Machine-learning estimates, not calculations

Within surrogate HSE06, Mg on Al's site next to Sr on Al's site in theta-Al2O3 (remark: shallow levels aren't counted) is found to have a +1/0 level, VBM-referenced of 0.62 eV.
A complex of As on the O site and Re on the Ti site in anatase (TiO2) was studied in surrogate HSE06, where its defect-pair binding energy for As_O(+1) + Re_Ti(+3) → As_O–Re_Ti(+4) equals 0.18 eV.